BL NbOBr2
functional: ML-r2SCAN+rVV10
remark: this method failed a lab check
work of separation: 0.226 J/m²

BL GeAsSe
functional: ML-r2SCAN+rVV10
remark: this method failed a lab check
work of separation: 0.272 J/m²

bilayer AuRbCl4
functional: ML-r2SCAN+rVV10
remark: this method failed a lab check
work of separation: 0.221 J/m²

BL KB(OH)4
functional: ML-r2SCAN+rVV10
remark: this method failed a lab check
work of separation: 0.511 J/m²

BL PdS2
functional: ML-r2SCAN+rVV10
remark: this method failed a lab check
work of separation: 0.400 J/m²

bilayer NbRhSe4
functional: ML-r2SCAN+rVV10
remark: this method failed a lab check
work of separation: 0.354 J/m²

bilayer AgSe2I
functional: ML-r2SCAN+rVV10
remark: this method failed a lab check
work of separation: 0.280 J/m²

BL NiCrSe5
functional: ML-r2SCAN+rVV10
remark: this method failed a lab check
work of separation: 0.410 J/m²